Machine-learning estimates, not calculations

| crystal | space group | system | method | remark | result |
|---|---|---|---|---|---|
| β-silicon nitride | P63/m, #176 | Hf at the Si position adjacent to vanadium in an interstitial position | ML-predicted HSE06 | shallow levels aren't counted | charge-state transition level (0/-) referenced to the VBM 4.2 eV |
| beta-Ga2O3 | C2/m | I on the O sublattice paired with Si occupying one Ga site at nearest-neighbour distance | ML-predicted HSE06 | shallow levels aren't counted | transition level above valence band (+3/+2) 0.28 eV |
| alpha-GaN | - | nearest-neighbour pair of the Li interstitial and one Mo atom in place of a host Ga atom | estimated HSE06 | shallow levels aren't counted | transition level above valence band (+3/+2) 1.02 eV |
| 2H-MoS2 | P63/mmc | Si_S-Mo_i complex | estimated HSE06 | shallow levels aren't counted | ε(+1/0) above the valence band maximum 0.62 eV |
| ferroelectric orthorhombic HfO2 | - | nearest-neighbour pair of a single F atom replacing O and the Fe_i defect | ML-predicted HSE06 | shallow levels aren't counted | position of the +1/-1 level above the VBM 5.1 eV |
| litharge-type SnO | - | Hf_Sn substitutional defect with a single N atom replacing O as its nearest neighbour | ML-HSE06 | shallow levels aren't counted | position of the 0/-1 level above the VBM 0.23 eV |
| alpha-quartz SiO2 | P3221 | Ga on O's site next to interstitial Be | surrogate HSE06 | shallow levels aren't counted | transition level for +5/+4 relative to the VBM 0.64 eV |
| Hf0.5Zr0.5O2 in hafnia's polar orthorhombic form, with Hf and Zr in alternate (001) planes | - | Ge on Zr's site next to Ta on Zr's site | ML-predicted HSE06 | shallow levels aren't counted | E(-2/-3) − E_VBM 5.34 eV |
| crystalline InGaZnO4, with Ga and Zn ordered in rows | - | N on O's site next to Zn on Ga's site | ML-predicted HSE06 | shallow levels aren't counted | ε(-1/-2) − E_V 2.81 eV |
| α-Al2O3 | - | first-neighbour pair formed by Sn substituting for Al and Sc substituting for Al | surrogate HSE06 | shallow levels aren't counted | position of the +1/-1 level above the VBM 5.67 eV |
| monoclinic ZrO2 | P21/c | P on Zr's site next to Ta on Zr's site | ML-estimated HSE06 | shallow levels aren't counted | -2/-3 charge-state transition energy above the VBM 4.95 eV |
| wurtzite ZnO | P63mc | Mn at an interstitial site next to one F atom in place of a host O atom | surrogate HSE06 | shallow levels aren't counted | transition level above valence band (+4/+3) 0.14 eV |
| zinc-blende SiGe | - | first-neighbour pair formed by one S atom in place of a host Si atom and the H interstitial, an ordered alloy | ML-estimated HSE06 | shallow levels aren't counted | transition level for 0/-1 relative to the VBM 1.01 eV |
| silicon | - | substitutional tellurium on the silicon sublattice beside iodine on the silicon site | estimated HSE06 | shallow levels aren't counted | ε(+1/0) referenced to the valence band edge 1.06 eV |
| 4H-SiC | P63mc | interstitial N beside Al replacing a Si atom | ML-predicted HSE06 | shallow levels aren't counted | thermodynamic -1/-2 level above the valence band 2.65 eV |
| wurtzite AlN | - | nearest-neighbour configuration of As on the N sublattice and the Y_Al substitutional defect | estimated HSE06 | shallow levels aren't counted | thermodynamic charge transition level (+1/0) from the valence band 1.59 eV |